Machine-learning estimates for possibly hypothetical materials.

ML-r²SCAN+rVV10 predicts that a NiSb₂ (010)/Ir₃Si₄ (100) stack has a shortest distance across of 2.40 Å.
ML-r²SCAN+rVV10 predicts that a Ta₂GaC (0001)/Bi₂Te₂S (0001) stack has a shortest distance across of 2.71 Å.